Estimates for ideal, clean interfaces

La(111) on SrMoO4(001) (scheelite structure) by surrogate r2SCAN+rVV10 (remark: this method failed a lab check: a work of adhesion's change between two substrates) => work of separation (WoS) 1.5 J/m2
Pm(0001)/InTe(111) by surrogate r2SCAN+rVV10 => work of interfacial separation 2.2 J/m2
F-43m GaSb(100) on P42/ncm AuBr(001) by surrogate r2SCAN+rVV10 => work of interfacial separation 0.4 J/m2
Fd-3m LuIr2(100) on Pm-3m VTc(111) by surrogate r2SCAN+rVV10 => work of interfacial separation 4.6 J/m2
Im-3m Li(100) on Im-3m Ir3Ge7(110) by surrogate r2SCAN+rVV10 => work of interfacial separation 2.4 J/m2
Ti2C(100)/Pd13Te3(100) by surrogate r2SCAN+rVV10 => work of interfacial separation 4.2 J/m2
Ti(0001) on La2SiO5(100) (X1 oxyorthosilicate structure) by surrogate r2SCAN+rVV10 (remark: this method failed a lab check: a work of adhesion's change between two substrates) => work of separation (WoS) 1.8 J/m2
WB(001)/PtSn2(110) by surrogate r2SCAN+rVV10 => work of interfacial separation 2.2 J/m2
Fm-3m K2Pt(110) on R-3m Cs2O(0001) by surrogate r2SCAN+rVV10 => work of interfacial separation 0.3 J/m2
ZrRh3(110)/K2Se(111) by surrogate r2SCAN+rVV10 (remark: this method failed a lab check: work of separation) => work of interfacial separation 1 J/m2
Ni3B(001)/CdCl2(0001) by surrogate r2SCAN+rVV10 (remark: this method failed a lab check: work of separation) => work of interfacial separation 0.4 J/m2
body-centered cubic W(110)/TlBr(110) by surrogate r2SCAN+rVV10 (remark: this method failed a lab check: work of separation) => work of interfacial separation 1.1 J/m2
Mg(0001) on a LaScO3(100) substrate by surrogate r2SCAN+rVV10 (remark: this method failed a lab check: a work of adhesion's change between two substrates) => work of separation (WoS) 1 J/m2
Cs2TeCl6(110)/LaSb5O12(10-14) by surrogate r2SCAN+rVV10 => work of interfacial separation 0.3 J/m2
NbAs(101)/Ti2AlN(0001) by surrogate r2SCAN+rVV10 => work of interfacial separation 3.9 J/m2
Ta2C(0001)/As2Te3(100) by surrogate r2SCAN+rVV10 (remark: this method failed a lab check: work of separation) => work of interfacial separation 3 J/m2
Pnma NiGe(001) on Pmc21 AlInN2(010) [wurtzite (10-10)] by surrogate r2SCAN+rVV10 (remark: this method failed a lab check: work of separation) => work of interfacial separation 3.1 J/m2
Fm-3m YSe(100) on R-3 Pd20Te7(01-12) by surrogate r2SCAN+rVV10 => work of interfacial separation 2.2 J/m2
HoHg(110)/MgH2(110) by surrogate r2SCAN+rVV10 (remark: this method failed a lab check: work of separation) => work of interfacial separation 1.3 J/m2
P6422 TaSi2(10-10) on Pm-3m NiAl(110) by surrogate r2SCAN+rVV10 => work of interfacial separation 2.9 J/m2
Mo2B(001)/Pd3Te2(010) by surrogate r2SCAN+rVV10 => work of interfacial separation 3.4 J/m2
Fm-3m Cs2GeF6(110) on F-43m BeS(110) by surrogate r2SCAN+rVV10 => work of interfacial separation 0.3 J/m2
Mo(100)/BaPdS2(110) by surrogate r2SCAN+rVV10 (remark: this method failed a lab check: work of separation) => work of interfacial separation 2.6 J/m2
P-3m1 Sb2Te(0001) on Immm CsS(101) by surrogate r2SCAN+rVV10 (remark: this method failed a lab check: work of separation) => work of interfacial separation 0.2 J/m2